Formula  Symmetry  System  Theory  Remark  Result
amorphous Si0.43La0.35Ta0.22O1.659N0.184  -  -  ML-DFT (r2SCAN)  a learned potential made the glass  estimated band gap including tail states 3.55 eV
cubic Ce  Pm-3n, No. 223  isolated Cu solute atom  ML-DFT (r2SCAN)  -  solution energy E_sol (elemental solute reference) 0.44 eV
tetragonal WTi3N4  P4/mmm, No. 123  -  ML-DFT (r2SCAN)  -  shear modulus of elasticity 167 GPa
CoNi4Sb4Te  R-3c  -  ML-DFT (r2SCAN)  -  K_0 111 GPa